Estimated by a model fitted to DFT

- hexagonal La2O3, diffusion of interstitial Zr, net charge 0: surrogate HSE06 hybrid DFT migration barrier 1.25 eV
- fluorite-type CaF2, diffusion of interstitial Pd, doubly positive: estimated r2SCAN meta-GGA migration barrier 2.06 eV
- orthorhombic NiSi, diffusion of interstitial H: ML-predicted r2SCAN meta-GGA migration barrier 0.57 eV
- SiC (F-43m), Na migration by the vacancy mechanism, 3C, on Si's site, paired with a vacancy of Si, charge +1: ML-predicted HSE06 hybrid DFT migration barrier 5.27 eV
- bixbyite Sc2O3, diffusion of interstitial Sn, net charge +4: surrogate r2SCAN meta-GGA migration barrier 2.16 eV
- diamond-cubic C, diffusion of interstitial Fe, net charge 0: estimated r2SCAN meta-GGA migration barrier 1.43 eV
- wurtzite AlN, diffusion of interstitial Hf, net charge +4: surrogate r2SCAN meta-GGA migration barrier 1.93 eV
- Al2O3 (C2/m), Sn migration by the interstitial mechanism, θ-phase, charge +2: ML-r2SCAN meta-GGA migration barrier 1.12 eV
- zinc-blende CdTe, diffusion of interstitial Mn, triply positive: ML-r2SCAN meta-GGA migration barrier 0.8 eV
- ZnO (P63mc), Ru migration by the interstitial mechanism, wurtzite, charge +3: surrogate HSE06 hybrid DFT migration barrier 1.38 eV
- rhombohedral LiTaO3, diffusion of interstitial W, doubly positive: ML-r2SCAN meta-GGA migration barrier 1.96 eV
- C54 TiSi2, diffusion of the Cl_Ti-V_Ti complex: ML-estimated r2SCAN meta-GGA migration barrier 3.78 eV